| formula | symmetry | system | method | monoisotopic lattice thermal conductivity [W/m-K] |
|---|---|---|---|---|
| SrFe(PO4)2 | #2 | at 300 kelvin | ML-r2SCAN+U | 2.00 |